Estimates from a network trained on simulations for materials that may not exist

According to ML-r²SCAN + SOC, Y6CrO12 (R-3, #148) has a VB spin-splitting coefficient α of 0.0000 eV Å.
According to ML-r²SCAN + SOC, BaLaOP (R3m) has a VB spin-splitting coefficient α of 0.1092 eV Å.
According to ML-r²SCAN + SOC, Ag2S2O7 (P2_1/c, #14) has a VB spin-splitting coefficient α of 0.0000 eV Å.
At the ML-r²SCAN + SOC level, CH6CaS2O10Te2 (P-1, #2) shows a VB spin-splitting coefficient α of 0.0000 eV Å.